Rough figures, taken from calculations and perturbed at random

With approximate hybrid DFT (HSE06), we obtain for a vacancy on the O sublattice (VO) in theta-aluminum oxide a (+2/0) level relative to the valence band maximum of 3.23 eV.